ML-r2SCAN, quasi-harmonic to first order predicts that CaAl9Fe2Sb2Pd2 (space group P63/mmc, #194) has a direction-averaged linear expansion coefficient α_L(300 K) computed with the r2SCAN functional of 11.3 ppm/°C. ML-r2SCAN predicts that Ti12TaSn3 (space group Pmmm, #47) has an estimated band-gap energy of 0.00 eV. ML-r2SCAN+rVV10 gives a-SiMgOxNy (Si:Mg = 73:27, O:N = 52:48) (remark: a learned potential made the glass) a modulus of elasticity of 153 GPa. ML-r2SCAN with HSE06 band edges predicts that the W2B–SiGe(001) interface (remark: this method failed a lab check) has an n-type SBH of 0.65 eV. ML-r2SCAN gives crystalline NbTa on amorphous Al2O3 with 4.5 O/nm² between them (remark: a learned potential made the glass; this method failed a lab check) an effective work function of the metal on the dielectric of 4.06 eV. ML-r2SCAN+rVV10 predicts that a Sn(110)/Cu3TaS4(110) stack, coincidence cell 3 (remark: this method failed a lab check) has an interfacial work of separation of 0.72 J m⁻². ML-r2SCAN+rVV10 with HSE06 band edges gives TiAl(101) bonded to B2O3(01−11) an n-type SBH of 3.05 eV. ML-r2SCAN gives CsZnAlF6 (space group Imma) an estimated band-gap energy of 5.80 eV. ML-r2SCAN gives Rh2Pd3Pt2 (space group C2/m, #12) a bulk elastic modulus of 218 GPa. ML-r2SCAN predicts that the Ba7Hf(BO3)6 (31-42) surface (space group R-3, #148) (from the bulk band edges) has an ionization energy of 5.21 eV. ML-r2SCAN predicts that TiCo2Hg3 (space group Fd-3m, #227) has an estimated band-gap energy of 0.00 eV. ML-r2SCAN predicts that Hf4GeN2Te (space group P-6m2) has a ΔE_f of -1.19 eV per atom.